According to ML-r²SCAN with hybrid band edges, amorphous Al0.5Sc0.5O0.6N0.6 on GaN (remark: a learned potential made the glass; this method failed a lab check) has a ΔEc (Al0.5Sc0.5O0.6N0.6 relative to GaN) of 1.21 eV.